Predictions of a model fitted to DFT for materials that may not exist (not calculations)

## Zn$_{3}$Pd$_{2}$Nb$_{2}$ (space group C2/m)
ML-r2SCAN results
bulk modulus: 161 GPa

## BeZr$_{6}$Te$_{2}$ (space group P$\bar{6}$m2)
ML-r2SCAN results
resistivity at 300 K: 71 μΩ cm

## FeZnCuCaS$_{6}$ (space group Pc)
ML-r2SCAN+U results
hole mass: 4 m_e

## orthorhombic Bi$_{2}$O$_{2}$S(011) deposited on TiO$_{2}$(101) (P4$_{2}$/mnm)
ML-r2SCAN+rVV10 with HSE06 band edges results
valence offset (film less substrate): 1.6 eV

## In$_{4}$Sr$_{3}$Sc (space group I4/mmm)
ML-r2SCAN results
formation energy: -0.5 eV/atom

## Bi(0001)/single-layer α-In$_{2}$Se$_{3}$ (octahedral In down) junction
ML-r2SCAN+rVV10 with HSE06 band edges results
remark: this method failed a lab check
electron barrier: -0.4 eV

## In$_{0.5}$Ga$_{0.5}$As$_{0.75}$Sb$_{0.25}$/MgS$_{0.4375}$Se$_{0.1875}$Te$_{0.375}$ heterojunction, pseudomorphic on InP(001)
ML-HSE06 + SOC results
remark: this method failed a lab check
electron barrier from the first layer into the second: 1.1 eV

## ScLi$_{2}$Cs$_{3}$Cl$_{2}$F$_{6}$ (space group P$\bar{3}$m1), Vac$_\text{Cl}$
ML-r2SCAN with HSE06 band edges results
remark: further charges may be stable
transition level above valence band (+1/0): 5.3 eV

## amorphous Ti63Sr15Zr14B8 oxide
ML-r2SCAN+rVV10 results
remark: a learned potential made the glass
formation energy: -3.3 eV/atom

## amorphous Pb52Al48 oxide
ML-r2SCAN+rVV10 results
remark: a learned potential made the glass
Young's modulus: 50 GPa

## β-Ga2O3/β-Al1.25In0.5Ga0.25O3 on β-AlGaO3(001)
an ML model of a dielectric-dependent hybrid + SOC results
remark: this method failed a lab check
electron barrier from the first layer into the second: 0.4 eV

## alpha-CdP$_{2}$, N$_\text{P}$, at the chemical potential limit most favorable to the defect
ML-r2SCAN with HSE06 band edges results
remark: further charges may be stable
formation energy with Fermi level in mid gap: 1.8 eV